compound  space group  system  theory  result
ZrNBr  C222$_1$, no. 20  at a temperature of 300 K  ML-r²SCAN+rVV10  monoisotopic lattice thermal conductivity 8.1 W/m·K
VCoSn  F-43m  at 300 K  ML-r²SCAN  monoisotopic lattice thermal conductivity 18.8 W/m·K
TiNaKO$_3$  C2/c, no. 15  at a temperature of 300 K  ML-r²SCAN  monoisotopic lattice thermal conductivity 4.1 W/m·K
K2PaTaN4  P-3  -  ML-r²SCAN  average LTC at 300 K excluding isotope scattering, from r2SCAN Boltzmann transport calculations 4.6 W/m·K
Ca$_{15}$Si$_2$Ge$_4$P$_{18}$  P2/c, no. 13  at a temperature of 300 K  ML-r²SCAN  monoisotopic lattice thermal conductivity 1.94 W/m·K
Cs2SiSe2S  C2/m  temperature: 300  ML-r²SCAN+rVV10  average LTC at 300 K excluding isotope scattering, from r2SCAN Boltzmann transport calculations 0.44 W/m·K
GeSc$_2$O$_5$  Cmcm, no. 63  at a temperature of 300 K  ML-r²SCAN+U  monoisotopic lattice thermal conductivity 8.7 W/m·K
SrVO$_6$P  P2$_1$/c, no. 14  at a temperature of 300 K  ML-r²SCAN  monoisotopic lattice thermal conductivity 2.19 W/m·K